# Estimates from a network trained on simulations for real and hypothetical materials

ML-r2SCAN and HSE06 run on Sr4EuO10B3 (space group No. 8) finished: max. shear d coefficient = 15.8 pC/N
ML-r²SCAN run on In2ZnSe2S2 (space group No. 1) finished: max. shear d coefficient = 9.9 pC/N
ML-r²SCAN run on SnYKS4 (space group No. 4) finished: max. shear d coefficient = 9.4 pC/N
ML-r²SCAN run on MgLi2Ge (space group No. 215) finished: max. shear d coefficient = 3.5 pC/N
ML-r²SCAN run on ThZrO4 (space group No. 119) finished: max. shear d coefficient = 4.8 pC/N
ML-r²SCAN run on GaAlRbKSi2Se8 (space group No. 82) finished: max. shear d coefficient = 23.0 pC/N
ML-r²SCAN run on Hf9Si2Ge4N20 (space group No. 23) finished: max. shear d coefficient = 8.7 pC/N
ML-r2SCAN+rVV10 and HSE06 run on NbTaPoTeI2 (space group No. 160) finished: max. shear d coefficient = 6.0 pC/N
ML-r2SCAN+U and HSE06 run on Nb3Mn2O8 (space group No. 1) finished: max. shear d coefficient = 12.4 pC/N
ML-r2SCAN+U and HSE06 run on RhCoRbF6 (space group No. 7) finished: max. shear d coefficient = 3.01 pC/N
ML-r²SCAN run on RbSiAgS3 (space group No. 33) finished: max. shear d coefficient = 13.0 pC/N
ML-r²SCAN run on Tb4Rb5Si4O16F (space group No. 82) finished: max. shear d coefficient = 3.4 pC/N